Machine-learning estimates for real and hypothetical materials (not simulated directly):

Calculations on HfTaFe4 in F-43m with ML-DFT (r2SCAN) yield a plasma energy of 3.74 eV. With ML-DFT (r2SCAN), we obtain for LaAu9Bi2 in R-3m a plasma energy of 3.40 eV. With ML-DFT (r2SCAN), we obtain for SrMgAuSi2 in I-4m2 a plasma energy of 4.39 eV. Calculations on Ca3GaAlMn2 in Imm2 with ML-DFT (r2SCAN) yield a plasma energy of 2.18 eV. Calculations on ZrScZn2Ga2Cu2 in P1 with ML-DFT (r2SCAN) yield a plasma energy of 3.96 eV. With ML-DFT (r2SCAN), we obtain for Co5PtIn4 in P4/mmm a plasma energy of 3.61 eV. Calculations on Cu16S12Si in Cm with ML-DFT (r2SCAN) yield a plasma energy of 1.95 eV. With ML-DFT (r2SCAN), we obtain for ZrNb3C4 in R-3m a ħω_p (r²SCAN) of 5.57 eV. With ML-DFT (r2SCAN), we obtain for La3Pt2Pd2Ge4 in Immm a plasma energy of 3.27 eV. Calculations on Cd2YO3 in C2/m with ML-r²SCAN+rVV10 yield a plasma energy of 3.09 eV. Calculations on Ti3ZnGa4 in Pmna with ML-DFT (r2SCAN) yield a plasma energy of 3.70 eV. Calculations on Tb3Ir2Si3 in Cmcm with ML-DFT (r2SCAN) yield a plasma energy of 2.75 eV. With ML-DFT (r2SCAN), we obtain for Ba5Mg4Ga in P4/mmm a plasma energy of 3.23 eV. With ML-DFT (r2SCAN), we obtain for Ga4AuIn in Cmmm a plasma energy of 7.71 eV. Calculations on Ra2Pt2Ag in Immm with ML-DFT (r2SCAN) yield a plasma energy of 3.53 eV. Calculations on MnFe4Ag in I4/mmm with ML-DFT (r2SCAN) yield a plasma energy of 5.12 eV. Calculations on BaLaNi2Ge4 in Amm2 with ML-DFT (r2SCAN) yield a plasma energy of 3.93 eV. Calculations on Zn9Ga9O19 in P-4 with ML-DFT (r2SCAN) yield a plasma energy of 2.51 eV. With ML-r²SCAN+rVV10, we obtain for Li5Sr2Al5 in Pmmm a plasma energy of 4.10 eV. Calculations on LaYAg4Ge2 in P-6m2 with ML-DFT (r2SCAN) yield a plasma energy of 3.21 eV. Calculations on HfTa3ReB2P4 in P6/mmm with ML-r²SCAN, from the Fermi surface yield a ⟨ħω_p⟩ of 3.82 eV. Calculations on Ba3CaPt in Pm-3m with ML-DFT (r2SCAN) yield a plasma energy of 2.51 eV. With ML-DFT (r2SCAN), we obtain for MgRh4Ag6 in I-42m a plasma energy of 3.53 eV. With ML-DFT (r2SCAN), we obtain for Mn4V3Zn8 in I4/mcm a plasma energy of 2.89 eV.